Estimates for ideal, clean interfaces

- P63/mmc NiSb(10-10) on Pm-3m AuZn(100): ML-predicted r²SCAN+rVV10 separation work 1.72 J/m²
- CoGe2(201) with a Ru2Si(001) overlayer: ML-predicted r²SCAN+rVV10 separation work 3.36 J/m²
- Y2BiO2(103) with a Cu(110) overlayer: ML-predicted r²SCAN+rVV10 separation work 1.59 J/m²
- P-43m Cu3TaSe4(100) on Fd-3m Ge(100): ML-predicted r²SCAN+rVV10 separation work 0.7 J/m²
- Ta6S(100) with a β-W(110) overlayer: ML-predicted r²SCAN+rVV10 separation work 5.89 J/m²
- CdF2(111) with a FePt(001) overlayer: ML-predicted r²SCAN+rVV10 (remark: this method failed a lab check: work of separation) separation work 1.36 J/m²
- BaZrO3(110) with a Mo2B(211) overlayer: ML-predicted r²SCAN+rVV10 (remark: this method failed a lab check: work of separation) separation work 1.83 J/m²
- Fm-3m Pt(111) on P4/mmm MnPt(110): ML-predicted r²SCAN+rVV10 separation work 4.24 J/m²
- RuO2(110) with a LaCd(100) overlayer: ML-predicted r²SCAN+rVV10 separation work 4.55 J/m²
- MgB2(10-11) with a LaRh2(110) overlayer: ML-predicted r²SCAN+rVV10 separation work 3.09 J/m²
- SrNb2O6(010) with a Cu2ZnGeS4(110) overlayer: ML-predicted r²SCAN+rVV10 separation work 0.42 J/m²
- P4/mmm MnIr(101) on P212121 BeO2H2(011): ML-predicted r²SCAN+rVV10 (remark: this method failed a lab check: work of separation) separation work 0.78 J/m²
- Cmcm ScGe(010) on Fm-3m Cu(100): ML-predicted r²SCAN+rVV10 separation work 2.32 J/m²
- Pt2Si3(10-10) with an Ag(111) overlayer: ML-predicted r²SCAN+rVV10 separation work 1.92 J/m²
- YMg(100) with a HfC(100) overlayer: ML-predicted r²SCAN+rVV10 separation work 2.17 J/m²
- SrAgP(10-14) with a TiC(100) overlayer: ML-predicted r²SCAN+rVV10 (remark: this method failed a lab check: work of separation) separation work 0.98 J/m²
- MgS(100) with a HfSi2(010) overlayer: ML-predicted r²SCAN+rVV10 (remark: this method failed a lab check: work of separation) separation work 1.84 J/m²
- AlTaO4(010) with a HoRh(110) overlayer: ML-predicted r²SCAN+rVV10 (remark: this method failed a lab check: work of separation) separation work 1.99 J/m²
- Ru2B3(10-11) with a ZrGe(010) overlayer: ML-predicted r²SCAN+rVV10 separation work 3.59 J/m²
- Immm LiC(112) on Fm-3m MgS(100): ML-predicted r²SCAN+rVV10 separation work 0.52 J/m²
- Sc5Si3(0001) with a Rh2P(111) overlayer: ML-predicted r²SCAN+rVV10 separation work 3.28 J/m²
- Cr2O3(01-12) with a HfSi2(010) overlayer: ML-predicted r²SCAN+rVV10 (remark: this method failed a lab check: work of separation) separation work 2.96 J/m²
- ScGe(111) with a LaCuO3(11-20) overlayer: ML-predicted r²SCAN+rVV10 separation work 3.76 J/m²
- Ga4GeO8(20-1) with a HfB2(10-11) overlayer: ML-predicted r²SCAN+rVV10 (remark: this method failed a lab check: work of separation) separation work 1.17 J/m²